Surrogate-model predictions

When the Mo_Hf-Ta_Hf complex in o-hafnium(IV) oxide (Pca2_1) is calculated with ML-predicted HSE06 (remark: shallow levels aren't counted), the transition level above valence band (+3/+2) is 2.64 eV. When the Au_Si-Cu_i complex in 3C-carborundum is calculated with ML-HSE06 (remark: shallow levels aren't counted), the transition level above valence band (+1/0) is 0.27 eV. When the As_Al-Li_Al complex in corundum (aluminum(III) oxide) is calculated with ML-predicted HSE06 (remark: shallow levels aren't counted), the transition level above valence band (0/-2) is 4.75 eV. When the Ag_Zr-Vac_O complex in ordered Hf0.5Zr0.5O2 (Pc) (ordered alloy) is calculated with estimated HSE06 (remark: shallow levels aren't counted), the transition level above valence band (-1/-3) is 4.36 eV. We ran ML-estimated HSE06 on the Sr_Ge-H_i complex in rutile germanium(IV) oxide (P4_2/mnm) (remark: shallow levels aren't counted) and found that its transition level above valence band (0/-1) is 1.11 eV. When the Y_Ga-Vac_Ga complex in wurtzite gallium mononitride (P6_3mc) is calculated with ML-estimated HSE06 (remark: shallow levels aren't counted), the transition level above valence band (-1/-2) is 1.8 eV. When the B_Si-Se_O complex in quartz (silicon(IV) oxide) (P3_221) is calculated with ML-HSE06 (remark: shallow levels aren't counted), the transition level above valence band (0/-1) is 3.64 eV. When Ge on Ga's site next to interstitial vanadium (V, which isn't a vacancy) in beta-Ga2O3 (C2/m) is calculated with ML-predicted HSE06 (remark: shallow levels aren't counted), the transition level above valence band (+4/+3) is 1.67 eV.